Task: estimate the ML-r2SCAN result for Bi4W3Cu (space group Pmmm).
Answer: C12 42 GPa

Task: estimate the ML-r2SCAN result for NbGaB (space group Pmma).
Answer: C12 119 GPa

Task: estimate the ML-r2SCAN result for RhPd2Sb4 (space group C2/m).
Answer: C12 83 GPa

Q: What does ML-r2SCAN give for ScZr5P6 (space group C2/m)?
A: The C12 is 68 GPa.